AsSe2 (C2/m), (001) surface, from the bulk band edges; ML-HSE06; valence band maximum below the vacuum level: 5.1 eV
C$_{10}$H$_{22}$N$_4$O$_8$ (P1); ML-r²SCAN+rVV10; shear elastic modulus: 9 GPa
Cmcm BaPd(010) on P-3m1 SnS2(0001); ML-r²SCAN+rVV10 with HSE06 band edges (remark: this method failed a lab check); Schottky barrier to the conduction band: 0.3 eV
Ga(010) on HfN(001) (rock salt structure); ML-r²SCAN+rVV10 (remark: this method failed a lab check); separation work: 2.1 J/m^2
TiNb3S6 (Pmma); ML-HSE06; E$_f$: -1.4 eV/atom
V3Ir on O-terminated diamond(001); ML-r²SCAN with HSE06 band edges (remark: this method failed a lab check); Schottky barrier to the conduction band: 3.1 eV
CuCo$_2$V$_2$O$_8$ (C2/m); ML-r²SCAN+U and HSE06; high-frequency dielectric constant: 4.7
Pm-3m ScPt3(110) on R-3m TlSbTe2(0001); ML-r²SCAN+rVV10 with HSE06 band edges (remark: this method failed a lab check); Schottky barrier to the conduction band: -0.1 eV
HfRu–a-Al$_2$O$_3$ interface, interfacial oxygen 2 nm⁻²; ML-r2SCAN (remark: a learned potential made the glass; this method failed a lab check); eWF: 3.9 eV
WSi$_2$ on AlGaAs$_2$(001); ML-r²SCAN with HSE06 band edges (remark: this method failed a lab check); Schottky barrier to the conduction band: 1.0 eV
Sc$_6$Co$_2$Ge (Immm); ML-r2SCAN; Drude plasma energy ħΩ_p: 1.4 eV
tetragonal AgLaOS(001)/cubic Xe(111) stack; ML-r²SCAN+rVV10 with HSE06 band edges; barrier height for holes going from AgLaOS to Xe: 3.7 eV
GdSi2Ge3 (I4/mmm); ML-r2SCAN; predicted bandgap: 0.0 eV
CF$_3$ (R3c); ML-r²SCAN+rVV10; E$_f$: -1.8 eV/atom
amorphous S72Ti28 oxynitride with 39% N; ML-r2SCAN (remark: a learned potential made the glass); ΔE$_f$: -1.6 eV/atom
Ca$_2$TeSe (P6$_3$/mmc); ML-HSE06; predicted bandgap: 2.3 eV